Neural-network predictions (not simulated directly):

[ML-r²SCAN] AgCr2F7 (C2/c): effective mass (holes) = 12.7 m₀
[ML-r2SCAN+rVV10] amorphous Si80Zr20 oxynitride with 69% N (remark: a learned potential made the glass): Young's modulus (Y) = 177 GPa
[ML-r²SCAN] Zn4Be3Ge3O12S (P-43n, no. 218): optical dielectric constant calculated with r2SCAN = 3.26
[ML-r2SCAN+rVV10] ZrTa2C (I4/mmm, no. 139): intraband plasma frequency = 4.22 eV
[ML-HSE06 + SOC] In0.375Al0.5Ga0.125P–In0.5Ga0.5As heterointerface, (001) orientation, at the in-plane lattice constant of AlSb (remark: this method failed a lab check): hole barrier from the first layer into the second layer = -0.39 eV
[ML-r2SCAN with HSE06's shift] amorphous Al62Hf19Si15La4 oxide (remark: a learned potential made the glass; this method failed a lab check): predicted Tauc-plot optical bandgap = 6.14 eV
[an ML model of a dielectric-dependent hybrid + SOC] PbSnO3–Sr0.5Pb0.5ZrO3 heterointerface, (001) orientation, at the in-plane lattice constant of LaScO3 (remark: this method failed a lab check): electron barrier from the first layer into the second layer = 1.54 eV
[ML-r²SCAN] Ni5IrTe8 (Pnma): intraband plasma frequency = 2.68 eV
[ML-HSEsol] Hf4Zn7In4AsTe16 (I-4, no. 82): predicted bandgap energy = 0.12 eV
[ML-r²SCAN] amorphous SiO2/HfO2 with an oxide layer of 75% Nb and 25% Sn (remark: a learned potential made the glass; this method failed a lab check; the HfO2 is largely crystalline): ΔVT = -0.217 V
[ML-HSE06 + SOC] InAs0.375P0.625–Zn0.5Cd0.5Se heterointerface, (001) orientation, at the in-plane lattice constant of InP (remark: this method failed a lab check): electron barrier from the first layer into the second layer = 0.15 eV
[ML-HSE06] ErBiO4 (P2/c, no. 13) (remark: 4f levels left out): predicted bandgap energy = 2.10 eV